formula, method, remark, ΔEf [eV per atom]
amorphous Si58Al31Y11 oxide, ML-r2SCAN+rVV10, a learned potential made the glass, -3.1
amorphous Co64Sr36 oxide, ML-r2SCAN+rVV10, a learned potential made the glass, -2.2
amorphous Hf51Al42Ti4Si3 oxide, ML-r2SCAN+rVV10, a learned potential made the glass, -3.5
a-Si0.53B0.47O0.88N0.59, ML-r2SCAN+rVV10, a learned potential made the glass, -2.0
amorphous Sb68Bi27W5 oxide, ML-r2SCAN+rVV10, a learned potential made the glass, -1.4
a-SiO2-B2O3-Li2O (molar ratio 81:13.7:5.4), ML-r2SCAN+rVV10, a learned potential made the glass, -2.9
a-Si0.9B0.06Zr0.04O0.37N1.06, ML-r2SCAN+rVV10, a learned potential made the glass, -1.5
a-Nb2O5-SiO2 (molar ratio 52.7:47.3), ML-r2SCAN+rVV10, a learned potential made the glass, -2.9
a-Te63Ge17S14Si6, ML-r2SCAN+rVV10, a learned potential made the glass, 0.0
a-SnO2-ZnO-Al2O3-In2O3 (molar ratio 38:35.4:17.7:8.9), ML-r2SCAN+rVV10, a learned potential made the glass, -2.1
a-Co50Ti39N11 (ρ = 2.711 g/cm³), ML-r2SCAN+rVV10, a learned potential made the glass, -0.2
a-C53N12Si35 (ρ = 2.310 g/cm³), ML-r2SCAN+rVV10, a learned potential made the glass, 0.3
a-Ta62Te21In17, ML-r2SCAN+rVV10, a learned potential made the glass, 0.1
a-In2O3-Ga2O3-SnO2-WO3 (molar ratio 56.3:11.8:20.2:11.8), ML-r2SCAN+rVV10, a learned potential made the glass, -1.9
amorphous As20Te55In25, ML-r2SCAN+rVV10, a learned potential made the glass, -0.1
amorphous C92Nb4N4 at 3.057 g/cm³, ML-r2SCAN+rVV10, a learned potential made the glass, 0.6